{"compound": "ZnIrTi4", "space_group": "C2/m", "method": "ML-r²SCAN", "lowest plasma frequency ω_p [eV]": 2.41}
{"compound": "Sn3YBa", "space_group": "Cmcm", "method": "ML-r²SCAN", "lowest plasma frequency ω_p [eV]": 1.76}
{"compound": "Al4Pt2Rh", "space_group": "R-3m", "method": "ML-r²SCAN", "lowest plasma frequency ω_p [eV]": 3.76}
{"compound": "Al5Pt3Y2", "space_group": "Ibam", "method": "ML-r²SCAN", "lowest plasma frequency ω_p [eV]": 2.36}